Formula; Symmetry; Case; Method; Remark; Result
Cs2Ba2SrO4; R3m; vacant Sr site (VSr), in the growth that favours it most; ML-r2SCAN+rVV10 with HSE06 band edges; further charges may be stable; formation energy with Fermi level in mid gap 1.5 eV
amorphous Zn61W16In12Ga11 oxide; -; -; ML-r²SCAN; a learned potential made the glass; static dielectric constant 14
In0.25Ga0.75As0.4375P0.5625/In0.125Al0.3125Ga0.5625P heterojunction, (001) orientation, at the in-plane lattice constant of GaAs0.875P0.125; -; -; ML-HSE06 + SOC; this method failed a lab check; electron barrier from the first layer into the second 0.0 eV
TiN (001) bonded to Re-terminated ReB2 (0001); -; -; ML-r2SCAN+rVV10; this method failed a lab check; work of separation 2.8 J/m²
CuZn7Ga2; I4/mmm; -; ML-HSE06; -; estimated band gap 0.0 eV
3C-SiC with an a-SiO2 overlayer; -; -; ML-r2SCAN with hybrid band edges; "a learned potential made the glass; this method failed a lab check"; electron barrier 3.8 eV
BaNbBRhO5F3; P-1; (01-1)-oriented surface, from the bulk band edges; ML-HSE06; -; ionization energy 7.2 eV
CsKGeS2; P-1; F on S's site, in the growth that favours it most; ML-r2SCAN+rVV10 with HSE06 band edges; further charges may be stable; formation energy with Fermi level in mid gap 1.2 eV
PbMn15Cl64; P-43m; (110) surface; ML-r2SCAN+rVV10; -; surface energy 0.2 J/m2
P42/mnm MgF2 (110) covered by R-3m CaCN2 (11-20); -; -; ML-r2SCAN+rVV10 with HSE06 band edges; -; valence offset (film less substrate) 4.9 eV
Pa-3 SrN2O6(100) on P-43m Cu3VSe4(100); -; -; ML-r2SCAN+rVV10 with HSE06 band edges; -; valence offset (film less substrate) -4.4 eV
CeNb2Al4; I4/mmm; (101)-oriented surface; ML-r²SCAN; -; work function 4.1 eV